Task: estimate the ML-r2SCAN+rVV10 result for Nb3Te5 (Cm).
Answer: ħω_p 1.3 eV